Machine-learning estimates, not calculations

According to ML-r2SCAN+rVV10, Im3̄m Ta(100) covered by P6/mmm NbAu₂(101̄0) has a work of separation of 4.6 J m⁻². According to ML-r2SCAN+rVV10, Cmc2₁ Sr₂Nb₂O₇(010) covered by R3̄m Ba₃Nb₂O₈(011̄2) has a work of separation of 1.08 J m⁻². At the ML-r2SCAN+rVV10 level, Fd-3m MgCu2(111) on P6/mmm NdGa2(0001) shows a work of separation of 2.64 J m⁻². At the ML-r2SCAN+rVV10 level, P-6m2 LiPd(10-10) on R-3m KErS2(0001) (remark: this method failed a lab check: work of separation) shows a work of separation of 0.39 J m⁻². At the ML-r2SCAN+rVV10 level, Pa3̄ PdSb₂(110) covered by Fm3̄m PtSn₂(110) shows a work of separation of 1.63 J m⁻². At the ML-r2SCAN+rVV10 level, Cmcm BaCu₄S₃(010) covered by Pm3̄m LaCd(100) (remark: this method failed a lab check: work of separation) shows a work of separation of 1.5 J m⁻². According to ML-r2SCAN+rVV10, Pnma LaRhO₃(110) covered by P6̄m2 WC(112̄0) (remark: this method failed a lab check: work of separation) has a work of separation of 4 J m⁻². At the ML-r2SCAN+rVV10 level, C2/m MgMoO₄(110) covered by I4̄2d CdSiAs₂(110) shows a work of separation of 0.38 J m⁻². At the ML-r2SCAN+rVV10 level, Fm-3m CoSi2(111) on P-62m Pd2Si(0001) shows a work of separation of 2.96 J m⁻². At the ML-r2SCAN+rVV10 level, P6₃/mcm Sc₅Ge₃(0001) covered by Pnma ZrGe(001) shows a work of separation of 2.47 J m⁻². According to ML-r2SCAN+rVV10, P4/mmm MnAl(001) covered by R3̄m Pt₃Te₄(0001) has a work of separation of 1.8 J m⁻². At the ML-r2SCAN+rVV10 level, P63/mmc CaIn2P2(0001) on Immm Sr2PdO3(001) shows a work of separation of 0.91 J m⁻².